Predictions of a model fitted to DFT (not calculations)

Task: estimate the ML-r2SCAN with HSE06 band edges result for Nb3Pt/ZnTe(110) (remark: this method failed a lab check).
Answer: electron barrier 1.04 eV

Q: What does ML-r2SCAN with HSE06 band edges give for TiGa3 on Si(110), with segregated As (remark: this method failed a lab check)?
A: The electron barrier is 0.30 eV.

Task: estimate the ML-r2SCAN with HSE06 band edges result for PdSi/ZnSe(001) (remark: this method failed a lab check).
Answer: electron barrier 1.10 eV

Q: What does ML-r2SCAN with HSE06 band edges give for HfNi2Ga/CdS(000-1) (remark: this method failed a lab check)?
A: The electron barrier is 0.39 eV.

Q: What does ML-r2SCAN with HSE06 band edges give for YNi3/c-BN(001) (remark: this method failed a lab check)?
A: The electron barrier is 3.65 eV.

Q: What does ML-r2SCAN with HSE06 band edges give for LuSi on AlN(0001) (remark: this method failed a lab check)?
A: The electron barrier is 2.17 eV.

Q: What does ML-r2SCAN with HSE06 band edges give for Pt3Sn/β-Ga2O3(010) (remark: this method failed a lab check)?
A: The electron barrier is 1.09 eV.

Task: estimate the ML-r2SCAN with HSE06 band edges result for TaAl3/Ge(111) (remark: this method failed a lab check).
Answer: electron barrier 0.60 eV

Q: What does ML-r2SCAN with HSE06 band edges give for V3Rh on Si(001), with segregated Al (remark: this method failed a lab check)?
A: The electron barrier is 0.56 eV.

Q: What does ML-r2SCAN with HSE06 band edges give for BeCu/GaAs(001) (remark: this method failed a lab check)?
A: The electron barrier is 0.67 eV.

Q: What does ML-r2SCAN with HSE06 band edges give for TaPd2/BP(001) (remark: this method failed a lab check)?
A: The electron barrier is 1.26 eV.

Q: What does ML-r2SCAN with HSE06 band edges give for PdSb on Si(110) (remark: this method failed a lab check)?
A: The electron barrier is 0.65 eV.